Values estimated by a neural network for materials that may not exist:

ScAl3As4Se4O4 [P3m1] by ML-r2SCAN → shear modulus 25 GPa
In8HgTe4P2S6 [P-1] by ML-r2SCAN+rVV10 → shear modulus 14 GPa
Ca2ZnCuN [Pm-3m] by ML-r2SCAN → shear modulus 43 GPa
CoGa2F9 [C2/m] by ML-r2SCAN+U → shear modulus 49 GPa
Ir2ZnGa3 [Cmcm] by ML-r2SCAN+rVV10 → shear modulus 68 GPa
Hf3O2N [Pm] by ML-r2SCAN+rVV10 → shear modulus 134 GPa
Ba8As5Se [I-4] by ML-r2SCAN+rVV10 → shear modulus 18 GPa
Al3MoNi2 [P4/m] by ML-r2SCAN → shear modulus 87 GPa
VRuIrTi [Pmmm] by ML-r2SCAN → shear modulus 110 GPa
Se4NbPd5 [P4/mmm] by ML-r2SCAN → shear modulus 30 GPa
Y4TmZn8In6Fe [P4/mmm] by ML-r2SCAN → shear modulus 42 GPa
Mg2ScNi11H11 [P63/mmc] by ML-r2SCAN → shear modulus 67 GPa